## WSbAsSe2 [P312]
ML-r²SCAN+rVV10, without spin-orbit coupling, over all directions results
m_e*: 0.37 m_0

## Sr2Au3Sb [Imm2]
ML-r²SCAN, from the Fermi surface results
average Drude plasma frequency: 3.63 eV